Surrogate-model predictions for possibly hypothetical materials.

When Y4InN5 (space group R-3m) is calculated with ML-DFT-r2SCAN, the electronic permittivity is 8.0.
When ML Bi2Se3 supported on ZrTe2 is calculated with ML-r2SCAN+rVV10 with HSE06 band edges (remark: this method failed a lab check), the electron barrier is -0.36 eV.
When a (110) slab of TaW2B (space group Cmcm, no. 63) is calculated with ML-DFT-r2SCAN, the work function is 4.42 eV.
When a (01-11) slab of LaHfN (space group P3m1, no. 156) is calculated with an ML model of the study of adsorption in HSE06+D4 (starting from r2SCAN+rVV10's structures), the adsorption energy of O by HSE06+D4 is -3.55 eV.